Cs7RbLi4Al4H24 (P2/c) | ML-r²SCAN with spin–orbit coupling | conduction band spin splitting parameter αc: 0.0000 eV Å